| Crystal | Symmetry | System | Functional | Remark | Result |
|---|---|---|---|---|---|
| C<sub>16</sub>H<sub>10</sub>AlVO<sub>2</sub> | P-1 | - | ML-r²SCAN+rVV10 | - | conduction-band effective mass 11.8 mₑ |
| film of Os(0001) on berlinite-structured GaPO<sub>4</sub>(01−12) | - | - | ML-r²SCAN+rVV10 with HSE06 band edges | - | Φ<sub>Bn</sub> 2.72 eV |
| CoAl(110) on MoO2(−101) (tugarinovite structure) | - | - | ML-r²SCAN+rVV10 | this method failed a lab check | work of separation W<sub>sep</sub> 1.92 J/m² |
| Mn1 O6 Sr2 Ta1 | I4/mmm | (101) face, from the bulk band edges | ML-r²SCAN+U | - | ionization potential (IP) 3.84 eV |
| Fe2CoAu | P2/m | (001) surface | ML-r²SCAN | - | WF 4.71 eV |
| glassy Al<sub>28.6</sub>Sr<sub>9.9</sub>Si<sub>2.9</sub>O<sub>58.6</sub> | - | - | ML-r²SCAN+rVV10 | a learned potential made the glass | ΔE<sub>f</sub> -3.25 eV/atom |
| P63mc ZnO(10-10) on Im-3m W(111), fit 3 | - | - | ML-r²SCAN+rVV10 | this method failed a lab check | work of separation W<sub>sep</sub> 2.92 J/m² |
| HfRu/Si(111) | - | - | ML-r²SCAN with HSE06 band edges | this method failed a lab check | Φ<sub>Bn</sub> 0.41 eV |
| Co2 F8 K1 Rb1 | P1 | - | ML-r²SCAN+U+rVV10 | - | hole effective mass m<sub>p</sub>* 24.6 mₑ |
| Au1 La2 Mg4 Pd1 | Amm2 | (010) face | ML-r²SCAN | - | WF 3.08 eV |
| Al1 I4 In1 Mn1 | I-42m | - | ML-HSE | - | predicted electronic band gap 2.85 eV |
| O1 S1 Zn2 | I-42d | - | ML-r²SCAN | - | bulk modulus 108 GPa |
| Y6RuO12 | R-3 | - | ML-HSE | - | predicted electronic band gap 0.77 eV |
| S1 Te1 Zr1 | F-43m | - | ML-HSE | - | predicted electronic band gap 0.28 eV |
| Cs2CdSnSe4 | C2/c | - | ML-r²SCAN+rVV10 | - | predicted electronic band gap 1.68 eV |
| Li1 O6 Sn1 W1 Y1 | Cm | - | ML-r²SCAN | - | ε<sub>inf</sub> 4.74 |
| Si0.40625Ge0.5Sn0.09375/GaAs on Ge(001) | - | - | ML-HSE06 + SOC | this method failed a lab check | valence-band offset (Si<sub>0.40625</sub>Ge<sub>0.5</sub>Sn<sub>0.09375</sub> minus GaAs) 0.35 eV |
| Ir3 Zr5 | P6<sub>3</sub>/mcm | neutral vacancy on the iridium sublattice (V<sub>Ir</sub>), Ir-rich | ML-r²SCAN | - | E<sub>form</sub> 3.41 eV |
| Ag1 In2 | I4/mcm | (001) face | ML-r²SCAN | - | WF 4.07 eV |
| glassy gallium-tin-sulfur (25 at.% Ga, 15 at.% Sn and 60 at.% S) | - | - | ML-r²SCAN+rVV10 | a learned potential made the glass | ΔE<sub>f</sub> -0.56 eV/atom |
| glassy (Si<sub>0.84</sub>Zr<sub>0.16</sub>)O<sub>2</sub> | - | - | ML-r²SCAN with HSE06's shift | a learned potential made the glass; this method failed a lab check | predicted Tauc gap energy E<sub>T</sub> 6.11 eV |
| AlAs/In<sub>0.125</sub>Ga<sub>0.875</sub>As<sub>0.3125</sub>Sb<sub>0.6875</sub> interface (substrate: In<sub>0.75</sub>Al<sub>0.25</sub>As(001)) | - | - | ML-HSE06 + SOC | this method failed a lab check | valence-band offset (AlAs minus In<sub>0.125</sub>Ga<sub>0.875</sub>As<sub>0.3125</sub>Sb<sub>0.6875</sub>) -0.88 eV |
| Mo1 O4 Sn2 | Pbcn | - | ML-r²SCAN+rVV10 | - | bulk modulus 54 GPa |
| Mn1 O4 P1 Rb1 | P2<sub>1</sub>/m | - | ML-r²SCAN+U and HSE06 | - | static relative permittivity 7.3 |
| Ca1 Mn1 O4 Pt1 | Imma | - | ML-PBEsol+U | without LO-TO splitting | highest Γ-point phonon frequency 614 cm-1 |
| Ca1 Ge1 La2 O6 | C2/m | - | ML-r²SCAN | - | mean κ<sub>lat</sub> at 300 K with no phonon–isotope scattering (r2SCAN phonon BTE) 3.5 W/(m·K) |
| N in Ni at 500 K | - | - | ML-r²SCAN | - | free energy change per solute atom on segregation from the bulk to grain boundaries -0.89 eV |
| Sb(0001) on Pd-ended PdCoO2(0001) (delafossite structure) | - | - | ML-r²SCAN+rVV10 | this method failed a lab check | work of separation W<sub>sep</sub> 2.73 J/m² |
| glassy (Si<sub>0.96</sub>Ge<sub>0.04</sub>)O<sub>2</sub> | - | - | ML-r²SCAN with HSE06's shift | a learned potential made the glass; this method failed a lab check | predicted Tauc gap energy E<sub>T</sub> 7.11 eV |
| Co1 Cu3 Ni1 Se10 | P-6m2 | - | ML-r²SCAN | - | predicted electronic band gap 0.00 eV |
| Sb2 Se1 | P-3m1 | (11-20) face | ML-r²SCAN | - | CH<sub>3</sub> adsorption energy using the regularized-restored SCAN (r²SCAN) functional 1.02 eV |
| ZrRu2 on H-terminated diamond(110) | - | - | ML-r²SCAN with HSE06 band edges | this method failed a lab check | Φ<sub>Bn</sub> 4.23 eV |